ML-DFT-r2SCAN gives the terbium/zinc sulfide (110) metal-semiconductor junction an interface energy of -4.25 J/m². ML-r2SCAN+rVV10 gives the (112) surface of Gd7TePt2S [I4mm] a surface energy of 1.03 J/m2.